Machine-learning estimates for materials that may not exist:

With ML-HSE06 with spin–orbit coupling, we obtain for a SiGe (28.125% Ge)/Hg0.3125Cd0.0625Mg0.625S heterostructure, pseudomorphic on Si0.5Ge0.5(001) (remark: this method failed a lab check) a hole barrier from the first layer into the second of 1.5 eV.

Calculations on La3SnPd12 (space group Pccn) with ML-r2SCAN meta-GGA yield a predicted band gap of 0.0 eV.

Calculations on Na2CaTlCl7 (space group Pbcn) with ML-r2SCAN meta-GGA yield a bulk modulus of 22 GPa.

With ML-HSEsol, we obtain for Sr3Ga2As4 (space group Pnma) an electronic permittivity of 9.

Calculations on Sn(100) on top of LaOBr(001) with ML-r2SCAN+rVV10 (remark: this method failed a lab check) yield a work of separation of 0.3 J/m².

Calculations on Mo3Nb deposited on a-SiO2 with ML-r2SCAN meta-GGA (remark: a learned potential made the glass; this method failed a lab check) yield an effective work function of 4.0 eV.

With ML-r2SCAN meta-GGA, we obtain for Cd3InGa2As3S3 (space group Pca2_1) a static permittivity of 12.

Calculations on ordered Li3Ta1.5Nb1.5Se2OF12 (space group Pm) with ML-r2SCANh (remark: without LO-TO splitting) yield a top optical phonon of 1010 cm⁻¹.